InAs0.5P0.5/Al0.625Ga0.375As on GaAs(001)
functional: ML-HSE06 + SOC
remark: this method failed a lab check
valence band offset E_v(first layer) − E_v(second layer): 0.39 eV

UCaAgF8 (P-1)
functional: ML-r2SCAN+U and HSE06
electronic dielectric constant: 2.38

CsCrCoPbCl8 (P21)
functional: ML-r2SCAN+U
m_e*: 15.0 m_0

Nb0.8Be0.2O2.2/4H-SiC
functional: ML-r2SCAN with hybrid band edges
remark: a learned potential made the glass; this method failed a lab check
electron tunneling barrier: -0.17 eV

Hg0.125Cd0.875S0.5625Te0.4375/In0.6875Al0.25Ga0.0625As0.9375Sb0.0625 on ZnTe(110)
functional: ML-HSE06 + SOC
remark: this method failed a lab check
valence band offset E_v(first layer) − E_v(second layer): -0.44 eV

amorphous ZrMgO3 on SiGe
functional: ML-r2SCAN with hybrid band edges
remark: a learned potential made the glass; this method failed a lab check
electron tunneling barrier: 1.99 eV

P63/mmc InSe(0001) on P212121 BeO2H2(001)
functional: ML-r2SCAN+rVV10
remark: this method failed a lab check
interfacial work of separation: 0.20 J/m²

a-Ti-Pb-O (cation ratio Ti:Pb = 86:14)
functional: ML-r2SCAN+rVV10
remark: a learned potential made the glass
elastic modulus (E): 101 GPa

Zn2MgO3 (Cmcm)
functional: ML-r2SCAN+U+rVV10, with HSE06's ε∞
ε_s: 8.6

Mg3La/Si(111), with segregated Al
functional: ML-r2SCAN
specific interfacial energy: -0.07 J/m²

BaZrBi4 (Pm)
functional: ML-r2SCAN+rVV10
shear modulus μ: 21.3 GPa

NiSr2SeO6 (I4/m)
functional: ML-r2SCAN+U
remark: without LO-TO splitting
highest optical phonon frequency at Γ: 743 cm^-1

SnCa2S4 (I-42m)
functional: ML-r2SCAN+rVV10
average lattice thermal conductivity κ_L at room temperature without isotope scattering (Boltzmann transport equation, r2SCAN): 1.39 W/m-K

Pnma NiSi(111) on I-42d ZnSiAs2(110)
functional: ML-r2SCAN+rVV10 with HSE06 band edges
remark: this method failed a lab check
E_c − E_F at the interface: 1.12 eV

Pd5Si2 (C2/c)
functional: ML-r2SCAN+rVV10
formation energy: -0.59 eV/atom

Co(0001) (P63/mmc)/KTbS2(10-14) (R-3m) stack
functional: ML-r2SCAN+rVV10 with HSE06 band edges
remark: this method failed a lab check; 4f levels left out
E_c − E_F at the interface: 0.74 eV

Zn2Pd9Ti (P4/mmm)
functional: ML-r2SCAN
shear modulus μ: 53 GPa

ScNdZr2O7 (Imma)
functional: ML-r2SCAN
shear modulus μ: 101 GPa

Ca2CrO5 (C2/m)
functional: ML-r2SCAN
m_h: 3.4 m_0

DySb12Au3 (R-3m)
functional: ML-r2SCAN
shear modulus μ: 25.6 GPa

CuS2/AlGaN2(0001)
functional: ML-r2SCAN with HSE06 band edges
remark: this method failed a lab check
E_c − E_F at the interface: 1.42 eV

MgBa4Ge2N6 (Fddd), Ge_Mg, growth conditions most conducive to defect formation
functional: ML-r2SCAN with HSE06 band edges
remark: further charges may be stable
formation energy with the Fermi level at midgap: 1.51 eV

AuTaTi2 (P1)
functional: ML-r2SCAN
shear modulus μ: 57 GPa

SnZnAg2Te4 (I-4), N_Te
functional: ML-HSE06
remark: further charges may be stable
E(0/−) - E_VBM: 0.03 eV

C25H34O3 (P1), neutral O vacancy, O-rich
functional: ML-r2SCAN+U
E_f: 2.86 eV

TcKO4 (P21/c)
functional: ML-r2SCAN
m_h: 15.6 m_0

HgIn2Te4 (Fd-3m)
functional: ML-r2SCAN+rVV10
estimated band gap E_g: 0.00 eV

TlKBr4 (Pnna)
functional: ML-r2SCAN and r2SCAN+rVV10
ε_s: 6.9

Ti6Sr2O13 (C2/m), interstitial strontium (Sr_i) diffusion, ion charge: 2, path: the easiest
functional: ML-HSE06 on a learned potential's paths
migration barrier E_m: 2.34 eV

BeTi3O6 (Cmmm), (511) surface, from the bulk band edges
functional: ML-HSE06
VBM depth below vacuum: 4.61 eV

Ca3SiSe (Pm-3m), Ho_Ca
functional: ML-r2SCAN with HSE06 band edges
remark: further charges may be stable; 4f levels left out
E(+/0) - E_VBM: 0.49 eV

CsCdBr3 (P63/mmc), O on Br's site
functional: ML-HSE06
remark: further charges may be stable
E(+/0) - E_VBM: 1.62 eV